Estimated by a model fitted to DFT

Crystal, Functional, Work of separation [J/m²]
TaON (111̄) covered by In₂Ge₂O₇ (110), surrogate r2SCAN+rVV10, 1.97